These calculated values have been blurred a little, so none is exact

compound & symmetry & system & method & remark & result \\
\hline
fluorite CaF2 & - & Na occupying one Ca site with an interstitial F atom as its nearest neighbour & approximate HSE06 & - & ε(+1/0) measured down from the conduction band edge 9.25 eV \\
4H-SiC & - & F incorporated on the C sublattice complexed with vanadium incorporated on the Si sublattice & approximate DFT-HSE06 & - & (+2/0) thermodynamic transition level above the valence band edge 1.2 eV \\
zinc-blende ZnS & - & aluminum replacing a zinc atom paired with a missing zinc atom & approximate HSE06 & - & complex binding energy for total charge -1 1.2 eV \\
diamond (C) & - & one Ge atom in place of a host C atom with a single C interstitial as its nearest neighbour & approximate HSE06 & - & 0/-1 thermodynamic level (from VBM) 2.92 eV \\
β-Si3N4 & - & single Si atom replacing N next to Si occupying one N site & approximate HSE06 & - & binding energy (positive if they attract) (Si_N(-1) + Si_N(-1) → Si_N–Si_N(-2)) 0.33 eV \\
beta-Ga2O3 & - & complex of Ge at a Ga site and a Ga vacancy & approximate HSE06 & - & charge transition level (0/-2) below the conduction band minimum 2.56 eV \\
bulk 2H-MoS2 & - & N at a site normally held by S adjacent to Re occupying one Mo site & approximate HSE06 & the donor level of Re_Mo is probably too deep & binding energy of the neutral pair 1.4 eV \\
sinoite (Si2N2O) & - & complex of a C atom occupying a N site and a P_Si substitution & approximate HSE06 & - & binding energy associated with C_N(0) + P_Si(+1) → C_N–P_Si(+1) 0.83 eV \\
GeO2 & P3121 & mobile interstitial C carrying total charge +4, α-quartz & approximate r2SCAN & r2SCAN's barrier changed by +0.40 eV from the smaller supercell to the larger, so it may not be converged in the cell's size; In r2SCAN a form with the displaced host atom further from the guest, or the host further rearranged, lies up to 0.3 eV below the lowest compact form & rate-limiting migration barrier (in all three dimensions) 0.73 eV \\
silicon & - & single S atom replacing Si directly beside a vacant Si site & approximate HSE06 & the host may rearrange around v_Si(-2) & Fermi-level-dependent binding energy at the conduction band's bottom 2.45 eV \\
monoclinic ZrO2 & - & F_O substitutional defect with Ga on the Zr sublattice as its nearest neighbour & approximate HSE06 & the host may rearrange around F_O–Ga_Zr(+2) & E(+2/+1) − E_VBM 0.63 eV \\
hafnon, HfSiO4 & - & missing oxygen atom beside boron replacing a silicon atom & approximate HSE06 & - & binding energy for B_Si(-1) + v_O(+2) → B_Si–v_O(+1) 2.98 eV \\
α-quartz SiO2 & - & Hf_Si substitutional defect paired with the K_i defect at nearest-neighbour distance & approximate HSE06 & - & binding energy of the +1 complex 0.66 eV \\
YF3 & - & K_int in the +1 charge state, orthorhombic & approximate r2SCAN & - & migration enthalpy (along [0 1 0]) 1.14 eV \\
HfZrO4 & Pc & nearest-neighbour configuration of a single C atom replacing O and the W-on-Hf substitution, an ordered alloy & approximate HSE06 & the host may rearrange around C_O–W_Hf(+8); C_O–W_Hf(+8) may not be converged; the host may rearrange around C_O(+6); C_O(+6) may not be converged & complex binding energy, C_O(+6) + W_Hf(+2) → C_O–W_Hf(+8) -0.4 eV \\
zinc-blende InP & - & Be atom occupying an In site next to Mg at an In site & approximate HSE06 & - & ε(0/-2) referenced to the valence band edge 0.25 eV \\
bulk 2H-WSe2 & - & first-neighbour pair formed by Ta substituting for W and a single O atom replacing Se & approximate HSE06 & - & 0/-1 thermodynamic level (from VBM) -0.06 eV \\
2H-WS2 & - & O on S's site next to Ta on W's site & approximate HSE06 & - & charge-neutral pair binding energy 0.23 eV \\
zircon, ZrSiO4 & - & La on Zr's site next to interstitial H & approximate HSE06 & - & E(+2/0) − E_VBM 0.02 eV \\
α-Al2O3 & - & C at an O site next to N in place of one O atom & approximate HSE06 & C_O–N_O(+5) may not be converged; C_O(+4) may not be converged & binding energy associated with C_O(+4) + N_O(+1) → C_O–N_O(+5) 3.19 eV \\
polar orthorhombic HfO2 & - & Y_Hf-V_O pair & approximate HSE06 & - & charge-conserving binding energy for Y_Hf(-1) + v_O(-2) → Y_Hf–v_O(-3) -0.31 eV \\
cubic BAs & - & B vacancy immediately neighbouring a vacancy left by a missing As atom & approximate HSE06 & v_As–v_B(-2) can rearrange into a lower defect; v_As–v_B can rearrange into a lower defect; v_As(-1) can rearrange into a lower defect & binding energy associated with v_As(-1) + v_B(-1) → v_As–v_B(-2) 2.41 eV \\
diamond-cubic Ge & Fd-3m & Al on Ge's site next to a vacancy of Ge & approximate HSE06 & Al_Ge–v_Ge(-2) may not be converged & binding energy when E_F lies at the valence band's top 0.97 eV \\
bixbyite Y2O3 & - & V_O defect as a nearest neighbour of a single Y vacancy & approximate HSE06 & the host may rearrange around v_O–v_Y(+2) & transition level above valence band (+2/-1) 1.29 eV \\